Estimates, from a fitted model

Columns: ML-estimated elastic constant C11 [gigapascals]; ML-estimated melting point [K]; ML-estimated Young's modulus [GPa]
Ti3Ge0.01Ga0.99, 174, 1700, 148
Na9SiSb3S14, 38.4, 850, 26.1
Ag0.39Pd0.61, 204, 1500, 127
C0.2Ir0.8, 611, 2300, 481
Mo0.82Al0.18, 382, 2200, 280
cubic AlIr3 (No. 221), 405, 2100, 342
K0.92Cs0.08RbCl2, 37.9, 930, 21.6
CuRh, 236, 1500, 188
Rb3Mg2Br7, 39.9, 820, 24.7
CeIr4Bi12, 121, 1000, 75
MnZn2Mo2F14, 76, 970, 59
YbSm2NbSi2O11, 241, 2100, 183
Pt0.61Ru0.39, 455, 2000, 340
O0.99Pd0.01, 12.1, 210, 14.0
Ru4FeSb12, 191, 1300, 158
Cs0.85Rb0.15Br, 32.7, 870, 20.5
hexagonal Sc0.9Mg0.1 (No. 191), 95, 1500, 80
P63/mmc NaLa11O17, 192, 2200, 124
Fe0.73Mn0.27, 187, 1600, 208
Ba2V7As5, 155, 1900, 120
Cd7Te5Se2, 61, 1300, 40.5
V6Fe9Si5, 393, 1900, 325
CrNi3, 261, 1600, 247
CsI0.9Br0.1, 26.2, 880, 17.5